Estimates for ideal, clean interfaces

When monoclinic NbAs2(20-1) covered by CsCl-type HoHg(111) is calculated with ML-r2SCAN+rVV10, the work of separation is 2.6 J m⁻².
When β-Ta2N(0001) covered by cubic YIr2(111) is calculated with ML-r2SCAN+rVV10, the work of separation is 4.7 J m⁻².
We ran ML-r2SCAN+rVV10 on Fd-3m PrPt2(100) on I4/mmm NbGa3(101) and found that its work of separation is 3.1 J m⁻².
We ran ML-r2SCAN+rVV10 on Mg(0001)/HfSiO4(101) (remark: this method failed a lab check: a work of adhesion's change between two substrates) and found that its work of separation is 1.3 J m⁻².
When Ca(001)/V-terminated SrVO3(001) is calculated with ML-r2SCAN+rVV10 (remark: this method has passed no lab check, and failed one on pairs that react), the work of separation is 2.4 J m⁻².
When P6/mmm YB2(11-20) on Fm-3m Pt(110) is calculated with ML-r2SCAN+rVV10, the work of separation is 5.4 J m⁻².
We ran ML-r2SCAN+rVV10 on cubic CdSe(110) covered by tetragonal Hf5Te4(100) (remark: this method failed a lab check: work of separation) and found that its work of separation is 0.4 J m⁻².
When α-GaGeTe(0001) covered by orthorhombic V2MoO8(010) is calculated with ML-r2SCAN+rVV10, the work of separation is 0.3 J m⁻².
We ran ML-r2SCAN+rVV10 on tetragonal WO3(001) covered by cubic Nb3Ge(100) (remark: this method failed a lab check: work of separation) and found that its work of separation is 2.9 J m⁻².
When P63/mmc Re(10-10) on Pm-3m RbCaF3(100) is calculated with ML-r2SCAN+rVV10 (remark: this method failed a lab check: work of separation), the work of separation is 0.8 J m⁻².
We ran ML-r2SCAN+rVV10 on cubic NbO(100) covered by cubic ZrN(100) and found that its work of separation is 2.5 J m⁻².
We ran ML-r2SCAN+rVV10 on Pd(001)/NbB(111) (remark: this method has passed no lab check, and failed one on pairs that react) and found that its work of separation is 4.8 J m⁻².
We ran ML-r2SCAN+rVV10 on cubic ZnAl2O4(110) covered by cubic LaCd(110) (remark: this method failed a lab check: work of separation) and found that its work of separation is 1.6 J m⁻².
We ran ML-r2SCAN+rVV10 on cubic BeS(110) covered by cubic RbAu(100) and found that its work of separation is 0.6 J m⁻².
We ran ML-r2SCAN+rVV10 on Al(001)/V-terminated V3Si(111) (remark: this method has passed no lab check, and failed one on pairs that react) and found that its work of separation is 3.6 J m⁻².
When tetragonal La2Pd2O5(110) covered by tetragonal CdAs2(110) is calculated with ML-r2SCAN+rVV10, the work of separation is 1 J m⁻².
We ran ML-r2SCAN+rVV10 on 2H-AgAlO2(10-10) covered by tetragonal SrNb4O6(001) (remark: this method failed a lab check: work of separation) and found that its work of separation is 1.1 J m⁻².
When I4/mmm Pt2Si(100) on Pm-3m BaNbO3(110) is calculated with ML-r2SCAN+rVV10, the work of separation is 1.7 J m⁻².
When Rh(001)/Mo-terminated Mo3Si(110) is calculated with ML-r2SCAN+rVV10 (remark: this method has passed no lab check, and failed one on pairs that react), the work of separation is 5.6 J m⁻².
We ran ML-r2SCAN+rVV10 on cubic ZrRh3(110) covered by cubic TiC(100) and found that its work of separation is 3.5 J m⁻².
When orthorhombic Sr2Si(010) covered by hexagonal Co(10-10) is calculated with ML-r2SCAN+rVV10 (remark: this method failed a lab check: work of separation), the work of separation is 2.5 J m⁻².
When antiperovskite K3OI(100) covered by cubic Ni3Ge(100) is calculated with ML-r2SCAN+rVV10 (remark: this method failed a lab check: work of separation), the work of separation is 1.6 J m⁻².
We ran ML-r2SCAN+rVV10 on orthorhombic ZnSiN2(010) covered by hexagonal Nb2GaC(0001) (remark: this method failed a lab check: work of separation) and found that its work of separation is 3.6 J m⁻².
When cubic Ar(110) covered by tetragonal ZrSiS(001) is calculated with ML-r2SCAN+rVV10 (remark: this method failed a lab check: work of separation), the work of separation is 0.2 J m⁻².